Estimates, from a fitted model

# ML-estimated Debye temperature [K]; ML-estimated volume per atom [Å³]; ML-estimated formation enthalpy [eV/atom]
EuNi1.53Pd0.44As2 | 230 17.3 -0.81
Pb0.2Sn0.8Se0.45Te0.55 | 189 30 -0.36
Nd(Sn3Co)4 | 279 21 -0.22
RbCrS2 | 318 21 -1.16
PbMg0.2Nb0.4Ti0.388Sn0.012O3 (space group P4mm) | 312 13.2 -2.37
LaSr0.41Ba0.59NiO4 | 366 13.6 -2.69
FeCs2Te2 | 116 42 -0.88
Gd3Tl4Cu4 | 195 21 -0.31
Y2Co2C3 | 454 13.4 -0.41
Y2Cu1.97Bi0.03Mg | 209 22 -0.27
TaPdBi (space group F-43m) | 176 20 -0.10
Ho0.5Co0.5MnSi | 433 14.8 -0.58
Cd0.04Be0.96Se | 425 17.4 -0.91
YbRh2Si | 276 15.5 -0.99
SrCrFeAs2 | 252 19.9 -0.63
Sb2W3Se9 | 186 24 -0.38
Na0.73Al0.98Si1.27Ga0.014 | 398 21 -0.13
ZrP1.5S0.5 | 479 17.3 -1.29
Li2Ni3B | 392 10.8 -0.22
LuCu6Ge6 | 338 15.3 -0.19
CuTe0.09Rh2Se3.91 (space group Fd-3m) | 198 19.3 -0.44
Pd0.6Rh0.4 (space group Fm-3m) | 365 14.3 0.03
Sc(CoSn)6 | 385 16.4 -0.24
CsFe2P2 | 325 21 -0.57